Rough figures, taken from calculations and perturbed at random.

We consider a nearest-neighbor Cl_O–Ca_Zr pair in monoclinic ZrO2 (P21/c) (remark: the host may rearrange around Ca_Zr(0)), for which the approximate HSE06 hybrid DFT pairing energy for neutral defects (energy cost of separating the pair) is about 4.0 eV.
Estimated energy of the lowest-lying structure found with net charge -4 and pair distance 4.37 Å, referenced to the closest pair for a nearest-neighbor Vac_Al–Zn_Al pair in AlN (remark: Zn_Al–v_Al(-4) may not be converged; Zn_Al–v_Al can rearrange into a lower defect) (approximate r2SCAN meta-GGA): about -0.4 eV.
In this work, the conduction band lineup (MoS2 measured from ZrNBr) for monolayer MoS2 stacked on monolayer ZrNBr at the approximate r2SCAN+rVV10 with HSE06 band edges level is about 0.32 eV.
For the InTaO4 (−111) (wolframite type)/TiAl (101) interface, approximate r2SCAN+rVV10 with HSE06 band edges gives the Ec − EF at the interface as about 1.10 eV.
